Estimates for ideal, clean interfaces

1. Pnma Ni2Si(101) on P6/mmm ThNi2(0001): ML-predicted r2SCAN+rVV10 work of separation 4.3 J/m²